Ba<sub>3</sub>Au<sub>9</sub>Sn<sub>2</sub> (Immm, No. 71), (010) surface; ML-RPBE; ΔE_H (RPBE): 0.1 eV
Hf6Pt16Sb7 (Fm-3m), (211) surface; ML-DFT (r2SCAN); ΔE_H<sub>2</sub>O* (r2SCAN): -1.0 eV
Ho<sub>37</sub>Os<sub>2</sub>O<sub>40</sub> (Pbam, No. 55), (120) surface; ML-RPBE; RPBE-calculated adsorption energy E<sub>ads</sub> for CH<sub>3</sub>: 0.0 eV
ordered Mg<sub>0.25</sub>Zn<sub>1.75</sub>SbAuO<sub>6</sub> (P2/m, No. 10), (001) surface; an ML model of the study of adsorption in HSE06 (starting from r2SCAN's structures); DFT-HSE06 adsorption energy of atomic fluorine: 1.9 eV